Approximate values from a learned model

We ran ML-r2SCAN+rVV10 with HSE06 band edges on P3121 GeO2(10-10) on I-43d Bi4Ge3O12(110) and found that its electron barrier from Bi₄Ge₃O₁₂ into GeO₂ is -0.66 eV.